Surrogate-model predictions

* SnO2 (space group P42/mnm), C migration by the vacancy mechanism, rutile, on O's site, paired with a vacancy of O, charge -2: surrogate r²SCAN migration barrier 3.06 eV
* hexagonal gallium nitride, Sn–Li defect pair (Sn_Ga–Li_i): surrogate HSE binding energy (positive if they attract) (Sn_Ga(+1) + Li_i(+1) → Sn_Ga–Li_i(+2)) -0.45 eV
* rock-salt magnesium oxide (space group Fm-3m, cubic), Sn hopping between interstitial positions, charge state 0: ML-estimated HSE migration barrier 0.67 eV
* InGaZnO4 (IGZO) (space group P2/m, monoclinic), Hf–Sb defect pair (Hf_In–Sb_Zn), ordered mixed crystal: ML-HSE binding energy (positive if they attract) (Hf_In(+1) + Sb_Zn(+1) → Hf_In–Sb_Zn(+2)) -0.13 eV